ML-r2SCAN predicts that Sr4Cu4Ge3Pd2Au9 [P6_3mc] has an electron-phonon resistivity at 300 K of 52 micro-ohm cm. ML-r2SCAN predicts that Sc2ZnN [Cmcm] has an electron-phonon resistivity at 300 K of 59 micro-ohm cm. ML-r2SCAN predicts that Ti2O [Fd-3m] has an electron-phonon resistivity at 300 K of 45.4 micro-ohm cm. ML-r2SCAN predicts that Ca2Pd6S [Fm-3m] has an electron-phonon resistivity at 300 K of 45.1 micro-ohm cm. ML-PBEsol predicts that GdMnNi3Cu [Amm2] has an electron-phonon resistivity at 300 K of 25.4 micro-ohm cm. ML-PBEsol + spin-orbit coupling predicts that PtIn2 [Fm-3m] has an electron-phonon resistivity at 300 K of 6.6 micro-ohm cm. ML-r2SCAN gives AuSnSe2 [R-3m] an electron-phonon resistivity at 300 K of 37.0 micro-ohm cm. ML-PBEsol + spin-orbit coupling gives La5SiSb3 [P6_3/mcm] an electron-phonon resistivity at 300 K of 123 micro-ohm cm. ML-PBEsol predicts that LaW3Si2 [P6/mmm] has an electron-phonon resistivity at 300 K of 39.7 micro-ohm cm. ML-PBEsol gives Sr3Eu2Cr3Cu2P15 [Pm-3m] an electron-phonon resistivity at 300 K of 80 micro-ohm cm. ML-PBEsol predicts that LiDy2Rh [Fm-3m] has an electron-phonon resistivity at 300 K of 18.5 micro-ohm cm. ML-r2SCAN gives ScFe3C [Pm-3m] an electron-phonon resistivity at 300 K of 32.6 micro-ohm cm. ML-r2SCAN predicts that Th7Ti3MnPd3 [Ama2] has an electron-phonon resistivity at 300 K of 144 micro-ohm cm. ML-r2SCAN gives MnNi2 [Immm] an electron-phonon resistivity at 300 K of 7.4 micro-ohm cm. ML-r2SCAN gives GaSn2 [I4_1/amd] an electron-phonon resistivity at 300 K of 16.8 micro-ohm cm. ML-r2SCAN gives TiPd2Al3 [P4/mmm] an electron-phonon resistivity at 300 K of 18.0 micro-ohm cm. ML-r2SCAN predicts that SrAu3 [Pm-3m] has an electron-phonon resistivity at 300 K of 15.6 micro-ohm cm. ML-r2SCAN predicts that CoAl6 [Cmcm] has an electron-phonon resistivity at 300 K of 18.4 micro-ohm cm. ML-r2SCAN gives Hf9Ga2Cu4 [Amm2] an electron-phonon resistivity at 300 K of 122 micro-ohm cm. ML-r2SCAN predicts that TbB12 [Fm-3m] has an electron-phonon resistivity at 300 K of 8.9 micro-ohm cm. ML-r2SCAN predicts that NaZr2O5 [Cmcm] has an electron-phonon resistivity at 300 K of 76 micro-ohm cm. ML-r2SCAN predicts that BaNi2Si2 [Cmcm] has an electron-phonon resistivity at 300 K of 24.9 micro-ohm cm. ML-PBEsol + spin-orbit coupling predicts that CaMo6S8 [Pmm2] has an electron-phonon resistivity at 300 K of 256 micro-ohm cm. ML-r2SCAN gives Ta2TiN2 [P-3m1] an electron-phonon resistivity at 300 K of 23.6 micro-ohm cm.